Surrogate-model predictions

Within ML-predicted r2SCAN+rVV10, tetragonal TaO2(110) with a hexagonal YGa2(11-20) overlayer is found to have a work of separation (WoS) of 2.2 J/m².

Im-3m Mo(110) on I-42d CuInSe2(110) was studied in ML-predicted r2SCAN+rVV10 (remark: this method failed a lab check: work of separation), where its work of separation (WoS) equals 2.4 J/m².

Pa-3 RuTe2(100) on Fm-3m CaSe(100) was studied in ML-predicted r2SCAN+rVV10, where its work of separation (WoS) equals 0.3 J/m².

Within ML-predicted r2SCAN+rVV10, P4/mmm FeNi(001) on Pnma IrGe(101) is found to have a work of separation (WoS) of 3.8 J/m².

Pm-3m NbIr3(100) on Pbcn FeAl3Si2(001) was studied in ML-predicted r2SCAN+rVV10, where its work of separation (WoS) equals 5.4 J/m².

Within ML-predicted r2SCAN+rVV10, cubic Fe(110) with a C15 ZrW2(110) overlayer is found to have a work of separation (WoS) of 4.5 J/m².

half-Heusler TmNiSb(100) with a hexagonal VP(10-10) overlayer was studied in ML-predicted r2SCAN+rVV10 (remark: this method failed a lab check: work of separation), where its work of separation (WoS) equals 2.5 J/m².

Within ML-predicted r2SCAN+rVV10, Pm-3m TbHg(110) on I-43d Bi4Si3O12(110) (remark: this method failed a lab check: work of separation) is found to have a work of separation (WoS) of 2.6 J/m².